Machine-learning estimates, not calculations

m-HfO2, Cu-N pair (Cu(Hf)–N(i)) by ML-estimated HSE06 hybrid DFT (remark: shallow levels aren't counted) => transition level above valence band (-3/-4) 3.82 eV
4H-SiC (No. 186), Au-Ga pair (Au(Si)–Ga(C)) by ML-HSE06 hybrid DFT => binding energy (positive if they attract) (between neutral defects) 1.99 eV